Machine-learning estimates for possibly hypothetical materials (not calculations):

Formula & Space group & Theory & Direct absorption onset at α = 1 μm⁻¹ [eV] \\
\hline
AgAl2CuO2S2 & P-4m2 & ML-r²SCAN shifted to the HSE06 gap & 2.31 \\
K3Na21TlAg7S16 & P-3m1 & ML-r²SCAN shifted to the HSE06 gap & 2.87 \\
C15H9NO2 & P-1 & ML-r²SCAN shifted to the HSE06 gap & 2.79 \\
Lu2HgS4 & Pnma & ML-r²SCAN shifted to the HSE06 gap & 3.03 \\
MgPuI6 & P-31m & ML-r²SCAN+U+rVV10 shifted to the HSE06 gap & 1.40 \\
KLaTa2O7 & P4_122 & ML-r²SCAN shifted to the HSE06 gap & 4.79 \\
Se8H8Br2O & P2_1 & ML-r²SCAN+rVV10 shifted to the HSE06 gap & 2.66 \\
LaAg5F8 & I-4m2 & ML-r²SCAN shifted to the HSE06 gap & 3.23 \\
As4N3Cl11 & R3 & ML-r²SCAN+rVV10 shifted to the HSE06 gap & 3.83 \\
MgSr4O8 & P1 & ML-r²SCAN+U shifted to the HSE06 gap & 5.02 \\
KIn3Cl4 & R3m & ML-r²SCAN+rVV10 shifted to the HSE06 gap & 2.51 \\
SrAgBiTe3 & P21/m & ML-r²SCAN shifted to the HSE06 gap with spin–orbit coupling & 1.04 \\
K3Mn2US6 & C2/m & ML-r²SCAN shifted to the HSE06 gap & 2.34 \\
Ag2MnGeS4 & I-42m & ML-r²SCAN shifted to the HSE06 gap & 2.08 \\
B2TaF8 & C2/m & ML-r²SCAN shifted to the HSE06 gap & 3.08 \\
VTaO3 & P-31m & ML-r²SCAN shifted to the HSE06 gap & 1.43 \\